Machine-learning estimates, not calculations

| formula | symmetry | case | method | remark | result |
|---|---|---|---|---|---|
| monoclinic HfO2 | - | nearest-neighbor pair of carbon at an oxygen site and a beryllium atom occupying a hafnium site | ML-HSE06 | shallow levels aren't counted | (+4/+2) level measured from the valence band maximum 2.25 eV |
| 4H-SiC | P63mc | Cr_i-N_i pair | ML-predicted HSE06 | shallow levels aren't counted | energy of the +1/0 transition above the valence band top 1.98 eV |
| β-Ga2O3 | - | P substituting for O paired with a single Li atom replacing Ga at nearest-neighbour distance | ML-HSE06 | shallow levels aren't counted | transition level above valence band (-1/-2) 3.52 eV |
| wurtzite GaN | - | Fe on Ga's site next to Y on Ga's site | ML-HSE06 | shallow levels aren't counted | ε(0/-1) above the valence band maximum 2.7 eV |
| monoclinic ZrO2 | P21/c | N substituting for O paired with the Zr vacancy | estimated HSE06 | shallow levels aren't counted | -3/-5 level relative to the VBM 3.14 eV |